Machine-learning estimates, not calculations

Calculations on P6/mmm ScB2(11-20) on Pnma Co2Si(101) with ML-r2SCAN+rVV10 yield an ideal work of separation of 4.4 J/m².

With ML-r2SCAN+rVV10, we obtain for ScAl<sub>3</sub>C<sub>3</sub>(0001)/NaBiO<sub>3</sub>(0001) an ideal work of separation of 3.7 J/m².

Calculations on Fm-3m GdSb(100) on P4132 Ta3Al2C(100) with ML-r2SCAN+rVV10 yield an ideal work of separation of 2.7 J/m².

Calculations on Pd<sub>4</sub>S(001)/SrGd<sub>2</sub>O<sub>4</sub>(001) with ML-r2SCAN+rVV10 (remark: this method failed a lab check: work of separation) yield an ideal work of separation of 1.5 J/m².

Calculations on Sn(100)/PtCoO<sub>2</sub>(11-20) with ML-r2SCAN+rVV10 yield an ideal work of separation of 2.1 J/m².

Calculations on FePt(100)/HfSiO<sub>4</sub>(101) with ML-r2SCAN+rVV10 (remark: this method failed a lab check: work of separation) yield an ideal work of separation of 1.7 J/m².

With ML-r2SCAN+rVV10, we obtain for ZnSiN<sub>2</sub>(100)/LaCuOSe(101) an ideal work of separation of 1.5 J/m².

With ML-r2SCAN+rVV10, we obtain for HfB<sub>12</sub>(110)/β-Co(110) an ideal work of separation of 5 J/m².

With ML-r2SCAN+rVV10, we obtain for HfSiO<sub>4</sub>(100)/Sm<sub>2</sub>O<sub>2</sub>Te(101) an ideal work of separation of 1.1 J/m².

With ML-r2SCAN+rVV10, we obtain for Pm-3m CsPbBr3(110) on Pm-3m CsHgF3(110) an ideal work of separation of 0.7 J/m².

With ML-r2SCAN+rVV10, we obtain for hexagonal Co(10-10)/TaS<sub>2</sub>(0001) an ideal work of separation of 1.7 J/m².

With ML-r2SCAN+rVV10, we obtain for GdInO<sub>3</sub>(10-10)/ZrCoBi(100) an ideal work of separation of 2 J/m².

Calculations on TiO(20-1)/Sr<sub>2</sub>Nb<sub>5</sub>O<sub>9</sub>(001) with ML-r2SCAN+rVV10 yield an ideal work of separation of 2.5 J/m².

With ML-r2SCAN+rVV10, we obtain for Mo(110)/TiAl-terminated antiperovskite-type Ti<sub>3</sub>AlN(111) (remark: this method has passed no lab check, and failed one on pairs that react) an ideal work of separation of 5.2 J/m².

With ML-r2SCAN+rVV10, we obtain for Sr(001) on BaSO4(100) (baryte structure) (remark: this method failed a lab check: a work of adhesion's change between two substrates) an ideal work of separation of 0.9 J/m².

With ML-r2SCAN+rVV10, we obtain for CaMgC<sub>2</sub>O<sub>6</sub>(10-11)/CaCN<sub>2</sub>(01-12) an ideal work of separation of 0.6 J/m².

With ML-r2SCAN+rVV10, we obtain for ScGe(111)/Bi<sub>2</sub>O<sub>2</sub>Se(112) (remark: this method failed a lab check: work of separation) an ideal work of separation of 1.2 J/m².

With ML-r2SCAN+rVV10, we obtain for P21/c As2S3(010) on I-42d AgInS2(110) an ideal work of separation of 0.3 J/m².

Calculations on FePt(101)/CaZn<sub>2</sub>As<sub>2</sub>(0001) with ML-r2SCAN+rVV10 (remark: this method failed a lab check: work of separation) yield an ideal work of separation of 1.7 J/m².

Calculations on tetragonal YSi<sub>2</sub>(001)/Zr<sub>2</sub>InN(0001) with ML-r2SCAN+rVV10 yield an ideal work of separation of 3.8 J/m².

With ML-r2SCAN+rVV10, we obtain for BiF<sub>3</sub>(010)/ScPO<sub>4</sub>(100) an ideal work of separation of 0.7 J/m².

Calculations on Pca21 ZrO2(100) on P4/mmm K2PdCl4(001) with ML-r2SCAN+rVV10 yield an ideal work of separation of 0.3 J/m².

Calculations on TaSi<sub>2</sub>(10-11)/ScNbO<sub>4</sub>(010) with ML-r2SCAN+rVV10 (remark: this method failed a lab check: work of separation) yield an ideal work of separation of 1.2 J/m².

Calculations on ZrS(001)/monoclinic Al<sub>2</sub>O<sub>3</sub>(100) with ML-r2SCAN+rVV10 (remark: this method failed a lab check: work of separation) yield an ideal work of separation of 0.4 J/m².

With ML-r2SCAN+rVV10, we obtain for PrPt<sub>2</sub>(100)/NdSF(001) (remark: this method failed a lab check: work of separation) an ideal work of separation of 1.7 J/m².

With ML-r2SCAN+rVV10, we obtain for Pm-3m HoTl(100) on F-43m GaAs(100) (remark: this method failed a lab check: work of separation) an ideal work of separation of 3 J/m².

Calculations on VTc(111)/PtGe(101) with ML-r2SCAN+rVV10 yield an ideal work of separation of 4.3 J/m².

Calculations on Cu<sub>2</sub>GeTe<sub>3</sub>(010)/CuInSe<sub>2</sub>(101) with ML-r2SCAN+rVV10 (remark: this method failed a lab check: work of separation) yield an ideal work of separation of 0.4 J/m².

Calculations on Fe<sub>3</sub>Si(110)/HfMo<sub>2</sub>(110) with ML-r2SCAN+rVV10 yield an ideal work of separation of 4.4 J/m².

With ML-r2SCAN+rVV10, we obtain for As<sub>2</sub>Te<sub>3</sub>(100)/MgBr<sub>2</sub>(0001) an ideal work of separation of 0.2 J/m².

With ML-r2SCAN+rVV10, we obtain for Cu<sub>3</sub>Au(111)/Ti-terminated Mn5Si3-type Ti<sub>5</sub>Si<sub>3</sub>(0001) (remark: this method has passed no lab check, and failed one on pairs that react) an ideal work of separation of 3.7 J/m².

Calculations on Nb<sub>2</sub>GaC(0001)/Ni<sub>3</sub>S<sub>2</sub>(10-11) with ML-r2SCAN+rVV10 yield an ideal work of separation of 3.5 J/m².